Output of a DFT surrogate for real and hypothetical materials (not calculations).

YPtSb(110)/CdSnAs2(110) heterointerface by ML-r2SCAN+rVV10 with HSE06 band edges -> valence-band offset (YPtSb minus CdSnAs2) 0.8 eV